Estimated by a model fitted to DFT

We ran ML-estimated r2SCAN+rVV10 on tetragonal ZnCN2 (110) with a tetragonal CoSn2 (101) overlayer (remark: this method failed a lab check: work of separation) and found that its work per unit area to separate the interface into two free surfaces is 0.5 J/m^2.
When tetragonal K2MgH4 (001) with a tetragonal Cu2S (101) overlayer is calculated with ML-estimated r2SCAN+rVV10, the work per unit area to separate the interface into two free surfaces is 0.6 J/m^2.
We ran ML-estimated r2SCAN+rVV10 on tetragonal Fe2B (001) with an orthorhombic Cu3Ge (001) overlayer and found that its work per unit area to separate the interface into two free surfaces is 3.3 J/m^2.
When half-Heusler ThNiSn (100) with an orthorhombic Na2PtO2 (001) overlayer is calculated with ML-estimated r2SCAN+rVV10, the work per unit area to separate the interface into two free surfaces is 1.3 J/m^2.
We ran ML-estimated r2SCAN+rVV10 on tetragonal CdSiAs2 (101) with a cubic FeRh (100) overlayer (remark: this method failed a lab check: work of separation) and found that its work per unit area to separate the interface into two free surfaces is 2 J/m^2.
We ran ML-estimated r2SCAN+rVV10 on MAX-phase V2GaC (0001) with a hexagonal Mo2GaC (0001) overlayer and found that its work per unit area to separate the interface into two free surfaces is 6.5 J/m^2.
We ran ML-estimated r2SCAN+rVV10 on cubic ZrOS (110) with an orthorhombic LaRh (001) overlayer (remark: this method failed a lab check: work of separation) and found that its work per unit area to separate the interface into two free surfaces is 2.2 J/m^2.
We ran ML-estimated r2SCAN+rVV10 on Im-3m Fe(110) on Cmmm Ta5B6(010) and found that its work per unit area to separate the interface into two free surfaces is 6.6 J/m^2.